# Approximate values from a learned model (not simulated directly)

ML-r2SCAN meta-GGA run on Hg2CoSe4 [C2/m] finished: stiffness coefficient c12 = 31 GPa
ML-r2SCAN meta-GGA run on ordered ScSe0.5S0.5 [P4/mbm, No. 127] finished: stiffness coefficient c12 = 59 GPa
ML-r2SCAN+rVV10 run on CaGd6Cl10 [P-1, No. 2] finished: stiffness coefficient c12 = 17 GPa
ML-r2SCAN meta-GGA run on CoSrF6 [P-1, No. 2] finished: stiffness coefficient c12 = 35 GPa
ML-r2SCAN meta-GGA run on Ru3Al [Pm-3m, No. 221] finished: stiffness coefficient c12 = 218 GPa
ML-r2SCAN meta-GGA run on Pt2Mn2Hf4W [C2/m, No. 12] finished: stiffness coefficient c12 = 110 GPa
ML-r2SCAN meta-GGA run on Au3W4Fe3Pr3O3 [P63mc, No. 186] finished: stiffness coefficient c12 = 115 GPa
ML-r2SCAN+U run on NbVF6 [P-1, No. 2] finished: stiffness coefficient c12 = -6 GPa
ML-r2SCAN meta-GGA run on AuZrHf2 [P4/mmm, No. 123] finished: stiffness coefficient c12 = 83 GPa
ML-r2SCAN meta-GGA run on Zn2CaSrO4 [P-1, No. 2] finished: stiffness coefficient c12 = 75 GPa
ML-r2SCAN meta-GGA run on BiZr3C [Pm-3m, No. 221] finished: stiffness coefficient c12 = 83 GPa
ML-r2SCAN meta-GGA run on Cr2PN [Pmmn, No. 59] finished: stiffness coefficient c12 = 81 GPa
ML-r2SCAN meta-GGA run on Sn4Pt3IrSc2 [P-4m2, No. 115] finished: stiffness coefficient c12 = 112 GPa
ML-r2SCAN meta-GGA run on Ti4PtS8 [C2/m, No. 12] finished: stiffness coefficient c12 = 40 GPa
ML-r2SCAN meta-GGA run on AlIn2Ti4N [P-3m1, No. 164] finished: stiffness coefficient c12 = 66 GPa
ML-r2SCAN+rVV10 run on CsGeS3 [Amm2] finished: stiffness coefficient c12 = 8 GPa
ML-r2SCAN meta-GGA run on Zn4CuSc5 [P4/mmm, No. 123] finished: stiffness coefficient c12 = 65 GPa
ML-r2SCAN meta-GGA run on NiFe2CrO6 [R3] finished: stiffness coefficient c12 = 167 GPa
ML-r2SCAN meta-GGA run on ZnCoZr3 [I4mm, No. 107] finished: stiffness coefficient c12 = 74 GPa
ML-r2SCAN meta-GGA run on Y4CO2S [P2/m] finished: stiffness coefficient c12 = 69 GPa
ML-r2SCAN meta-GGA run on AlNbRu2 [Fm-3m, No. 225] finished: stiffness coefficient c12 = 155 GPa
ML-r2SCAN+rVV10 run on Pa2Hf2Ba9Se7 [C2/m, No. 12] finished: stiffness coefficient c12 = 20 GPa
ML-r2SCAN meta-GGA run on W7Ba2O18 [P-1, No. 2] finished: stiffness coefficient c12 = 86 GPa
ML-r2SCAN meta-GGA run on Sr3PtAg [P21/c] finished: stiffness coefficient c12 = 22 GPa
ML-r2SCAN meta-GGA run on Ca2Zn4YGe3 [P-4m2] finished: stiffness coefficient c12 = 40 GPa
ML-r2SCAN meta-GGA run on Fe18B3Sb2PPd6 [R3c, No. 161] finished: stiffness coefficient c12 = 125 GPa
ML-r2SCAN meta-GGA run on Os4SnC2Ge [P-6m2] finished: stiffness coefficient c12 = 192 GPa
ML-r2SCAN meta-GGA run on LaTi4S8 [P-6m2] finished: stiffness coefficient c12 = 39 GPa
ML-r2SCAN meta-GGA run on Pb5Ag3Nb10Zr4Y3 [P-62m, No. 189] finished: stiffness coefficient c12 = 88 GPa
ML-r2SCAN meta-GGA run on CuPdBa2N [P4/mmm, No. 123] finished: stiffness coefficient c12 = 29 GPa
ML-r2SCAN meta-GGA run on Ca2Al4ZnSn3 [P-4m2] finished: stiffness coefficient c12 = 52 GPa
ML-r2SCAN+rVV10 run on ScSnS4 [P21/c] finished: stiffness coefficient c12 = 32 GPa